Machine-learning estimates, not calculations

Compound & Theory & Remark & Ideal work of separation [J/m²] \\
\hline
Fm-3m Co(111) with a Pm-3n V3Si(111) overlayer & surrogate r²SCAN+rVV10 & - & 4.4 \\
Ca(001) bonded to Ca-terminated CaSnO3(010) & surrogate r²SCAN+rVV10 & this method failed a lab check: a work of adhesion's change between two substrates & 1.1 \\
P63/mmc Mg(0001) on Fm-3m KF(100) & surrogate r²SCAN+rVV10 & this method failed a lab check: work of separation & 0.3 \\
R-3m HgIn(01-12) with a Fm-3m Pt(111) overlayer & surrogate r²SCAN+rVV10 & - & 2.9 \\